Surrogate-model predictions

At the ML-estimated r2SCAN+rVV10 level, an I4/m Nb<sub>5</sub>Se<sub>4</sub>(110)/I-42d AgAlSe<sub>2</sub>(110) junction (remark: this method failed a lab check: work of separation) shows an interfacial work of separation of 0.7 J/m^2.
At the ML-estimated r2SCAN+rVV10 level, a P6<sub>3</sub>/mmc Ti(0001)/P4mm BaTiO<sub>3</sub>(100) junction (remark: this method failed a lab check: work of separation) shows an interfacial work of separation of 3.4 J/m^2.
According to ML-estimated r2SCAN+rVV10, a P6<sub>3</sub>/mmc Mg(10-11)/Fm-3m Cu(111) junction has an interfacial work of separation of 2.3 J/m^2.
According to ML-estimated r2SCAN+rVV10, a P2<sub>1</sub>3 PdGa(100)/Pm-3m HoHg(100) junction has an interfacial work of separation of 2.9 J/m^2.
According to ML-estimated r2SCAN+rVV10, P4/mbm Hf3Ge2(100) on P-31m Ta2N(10-10) has an interfacial work of separation of 4.6 J/m^2.
At the ML-estimated r2SCAN+rVV10 level, F-43m ZnTe(110) on Fm-3m LiI(110) shows an interfacial work of separation of 0.5 J/m^2.
At the ML-estimated r2SCAN+rVV10 level, a Fm-3m SrTe(100)/F-43m YPtSb(100) junction shows an interfacial work of separation of 1.3 J/m^2.
According to ML-estimated r2SCAN+rVV10, an I4/mmm MoSi<sub>2</sub>(001)/Pm-3m ScAl<sub>3</sub>(110) junction has an interfacial work of separation of 2.8 J/m^2.
At the ML-estimated r2SCAN+rVV10 level, a R-3m Pt<sub>2</sub>Te<sub>3</sub>(0001)/P4<sub>1</sub>2<sub>1</sub>2 Ti<sub>5</sub>Si<sub>4</sub>(100) junction shows an interfacial work of separation of 1.7 J/m^2.
At the ML-estimated r2SCAN+rVV10 level, a Cmce Bi<sub>2</sub>TeO<sub>6</sub>(010)/P4/nmm BiOF(001) junction shows an interfacial work of separation of 1.1 J/m^2.
According to ML-estimated r2SCAN+rVV10, K(110) on NiSi2(110) (fluorite structure) (remark: this method has passed no lab check, and failed one on pairs that react) has an interfacial work of separation of 1.1 J/m^2.
According to ML-estimated r2SCAN+rVV10, a P-4m2 InGaSb<sub>2</sub>(100) [zincblende (110)]/C2/m BaBiO<sub>3</sub>(010) junction has an interfacial work of separation of 1.3 J/m^2.
According to ML-estimated r2SCAN+rVV10, I4/mmm ZrH2(101) on P-6m2 WC(10-11) has an interfacial work of separation of 3.3 J/m^2.
At the ML-estimated r2SCAN+rVV10 level, a P4<sub>2</sub>/mnm GeO<sub>2</sub>(101)/Fm-3m ScN(100) junction shows an interfacial work of separation of 1.2 J/m^2.
At the ML-estimated r2SCAN+rVV10 level, a R-3c Al<sub>2</sub>O<sub>3</sub>(01-12)/I-42d SiO<sub>2</sub>(100) junction shows an interfacial work of separation of 2.1 J/m^2.
According to ML-estimated r2SCAN+rVV10, a Fd-3m LuRh<sub>2</sub>(110)/P4<sub>2</sub>/n Hf<sub>3</sub>Ge(100) junction has an interfacial work of separation of 4.6 J/m^2.
According to ML-estimated r2SCAN+rVV10, a Fm-3m TiC(100)/P4<sub>1</sub>32 Nb<sub>3</sub>Al<sub>2</sub>C(100) junction has an interfacial work of separation of 3.4 J/m^2.
At the ML-estimated r2SCAN+rVV10 level, Pm-3m Ti3AlN(100) on Pm-3m FeNi3(111) shows an interfacial work of separation of 4.2 J/m^2.
According to ML-estimated r2SCAN+rVV10, a P3<sub>2</sub>21 SiO<sub>2</sub>(10-10)/P2/c YTaO<sub>4</sub>(001) junction has an interfacial work of separation of 3.4 J/m^2.
At the ML-estimated r2SCAN+rVV10 level, the Zr-terminated SrZrO<sub>3</sub>(101)/Ce(111) interface (remark: this method failed a lab check: a work of adhesion's change between two substrates) shows an interfacial work of separation of 1.7 J/m^2.
According to ML-estimated r2SCAN+rVV10, a Pm-3m PbTiO<sub>3</sub>(100)/F-43m CuCl(110) junction has an interfacial work of separation of 0.4 J/m^2.
According to ML-estimated r2SCAN+rVV10, the polar orthorhombic hafnia-type HfO<sub>2</sub>(210)/Fe(110) interface (remark: this method failed a lab check: a work of adhesion's change between two substrates) has an interfacial work of separation of 1.6 J/m^2.
At the ML-estimated r2SCAN+rVV10 level, P63/mmc Pt2Si3(10-10) on Im-3m Nb(100) shows an interfacial work of separation of 4.1 J/m^2.
At the ML-estimated r2SCAN+rVV10 level, a Fm-3m Al(111)/I4/mmm Li<sub>2</sub>CN<sub>2</sub>(101) junction (remark: this method failed a lab check: work of separation) shows an interfacial work of separation of 0.4 J/m^2.
At the ML-estimated r2SCAN+rVV10 level, a P4<sub>2</sub>/mnm CrO<sub>2</sub>(110)/Pm-3n V<sub>3</sub>Sn(110) junction shows an interfacial work of separation of 4.9 J/m^2.
At the ML-estimated r2SCAN+rVV10 level, a Fm-3m Cu(100)/R-3m KSmS<sub>2</sub>(0001) junction (remark: this method failed a lab check: work of separation) shows an interfacial work of separation of 0.3 J/m^2.
According to ML-estimated r2SCAN+rVV10, Pm-3m ScPd3(100) on P4/nmm Ba2OTe(001) (remark: this method failed a lab check: work of separation) has an interfacial work of separation of 1.1 J/m^2.
According to ML-estimated r2SCAN+rVV10, the 4H-type SiC(10−10)/Al(001) interface (remark: this method failed its lab check) has an interfacial work of separation of 3 J/m^2.
At the ML-estimated r2SCAN+rVV10 level, Fe(110) on Sc2Si2O7(110) (thortveitite structure) (remark: this method failed a lab check: a work of adhesion's change between two substrates) shows an interfacial work of separation of 1.2 J/m^2.
According to ML-estimated r2SCAN+rVV10, the VSi<sub>2</sub>(0001)/Tl(0001) interface (remark: this method has passed no lab check, and failed one on pairs that react) has an interfacial work of separation of 1.4 J/m^2.
At the ML-estimated r2SCAN+rVV10 level, a Fd-3m LaRh<sub>2</sub>(100)/Cmcm HfGe<sub>2</sub>(001) junction shows an interfacial work of separation of 3.1 J/m^2.
At the ML-estimated r2SCAN+rVV10 level, a P4<sub>1</sub>2<sub>1</sub>2 TeO<sub>2</sub>(110)/P6<sub>3</sub>mc ZnS(0001)A [4H polytype] junction shows an interfacial work of separation of 1 J/m^2.